| formula | space group | method | formation energy [eV per atom] |
|---|---|---|---|
| Ag8Ge3IrSe4S8 | Cm, No. 8 | ML-r2SCANh | -0.26 |
| NiFe3V2(NO4)6 | P1, No. 1 | ML-r2SCAN+U | -1.15 |